Estimated by a model fitted to DFT

At the ML-estimated r²SCAN+rVV10 level, rutile RuO2(110) on top of monoclinic Ni3Sn4(001) shows a work of separation of 1.95 J/m². According to ML-estimated r²SCAN+rVV10, Im-3m Mo(110) on C2/m SrBi2O4(100) (remark: this method failed a lab check: work of separation) has a work of separation of 1.22 J/m². At the ML-estimated r²SCAN+rVV10 level, a TiAl(101)/NiSi(011) stack (remark: this method has passed no lab check, and failed one on pairs that react) shows a work of separation of 3.14 J/m². According to ML-estimated r²SCAN+rVV10, Pm-3m TmTl(111) on Fm-3m CoSi2(110) has a work of separation of 2.7 J/m². According to ML-estimated r²SCAN+rVV10, P63/mmc Mg(10-10) on C2/m CuNbO3(021) (remark: this method failed a lab check: work of separation) has a work of separation of 1.74 J/m². At the ML-estimated r²SCAN+rVV10 level, hexagonal ZrNi3(0001) on top of fcc Ac(111) shows a work of separation of 2.82 J/m². At the ML-estimated r²SCAN+rVV10 level, orthorhombic Pd3Te2(021) on top of hexagonal CuS(0001) shows a work of separation of 1.29 J/m². At the ML-estimated r²SCAN+rVV10 level, cubic Ge(111) on top of trigonal SnSe2(0001) shows a work of separation of 0.87 J/m².